| Formula | Symmetry | Functional | Modulus of elasticity in shear [GPa] |
|---|---|---|---|
| ZnCaSrI6 | Pc, monoclinic | ML-DFT (r2SCAN) | 5.1 |
| WCrTe4 | P1, triclinic | ML-r²SCAN+rVV10 | 19.5 |